Estimates for ideal, clean interfaces

hexagonal NbB2(10-11) on top of orthorhombic CaAg(010); ML-r²SCAN+rVV10; ideal work of separation: 1.9 J/m²
Fm-3m TaN(100) on P4/mmm CuAu(101); ML-r²SCAN+rVV10; ideal work of separation: 2.2 J/m²